# Values estimated by a neural network

When a-Zr0.55In0.38Y0.07O0.71N0.71 is calculated with ML-r²SCAN with HSE06's shift (remark: a learned potential made the glass; this method failed a lab check), the predicted Tauc gap is 2.65 eV. When a-Ge9As10Te13Se68 (at.%) is calculated with ML-r²SCAN with HSE06's shift (remark: a learned potential made the glass; this method failed a lab check), the predicted Tauc gap is 1.31 eV. We ran ML-r²SCAN with HSE06's shift on a-In22Sn8Te70 (at.%) (remark: a learned potential made the glass; this method failed a lab check) and found that its predicted Tauc gap is 0.60 eV. When amorphous C68La32 oxynitride with 13% N is calculated with ML-r²SCAN with HSE06's shift (remark: a learned potential made the glass; this method failed a lab check), the predicted Tauc gap is 4.79 eV. When a-(Al2O3)0.309(SrO)0.561(Ta2O5)0.129 is calculated with ML-r²SCAN with HSE06's shift (remark: a learned potential made the glass; this method failed a lab check), the predicted Tauc gap is 5.36 eV. We ran ML-r²SCAN with HSE06's shift on a-Ge24Si54P22 (at.%) (remark: a learned potential made the glass; this method failed a lab check) and found that its predicted Tauc gap is 1.21 eV. We ran ML-r²SCAN with HSE06's shift on a-Si0.9Ca0.1O0.72N0.78 (remark: a learned potential made the glass; this method failed a lab check) and found that its predicted Tauc gap is 5.08 eV. When amorphous H72La28 oxide is calculated with ML-r²SCAN with HSE06's shift (remark: a learned potential made the glass; this method failed a lab check), the predicted Tauc gap is 5.41 eV.